Estimates, from a fitted model

For each compound: ML-estimated coefficient of thermal expansion [×10⁻⁶ K⁻¹]; ML-estimated thermal conductivity [W m⁻¹ K⁻¹]
Zr2GeIn 9.9 18.1
V3.18Ga0.82 9.3 10.1